Surrogate-model predictions for possibly hypothetical materials:

ML-r2SCAN+D3 predicts that amorphous Ga10Si14Se76 (remark: a learned potential made the glass) has a form. energy of -0.27 eV/atom.
ML-r2SCAN+rVV10 gives Cs2Na3Br5 (C2/m) a mh* of 3.00 m₀.
ML-r2SCAN+rVV10 with HSE06 band edges predicts that Rh(110)/1L WSSe (Se side down) (remark: this method failed a lab check) has an n-type Schottky barrier height of 1.08 eV.
ML-DFT (r2SCAN) predicts that AuSrO2 (C2/m, no. 12) has a mh* of 1.34 m₀.
ML-DFT (r2SCAN) gives the (01-13) surface of Ga3La2O4 (P-3m1) a work function of 3.07 eV.
ML-r2SCAN+rVV10 gives SnAlSe3 (Pnma, no. 62) a shear modulus of 15.2 GPa.
ML-r2SCAN and HSE06 gives ZnAg2CaF8 (P-1, no. 2) a static εr of 7.5.
ML-r2SCAN+D3 gives a-Ge28S10Se62 (remark: a learned potential made the glass) a form. energy of -0.16 eV/atom.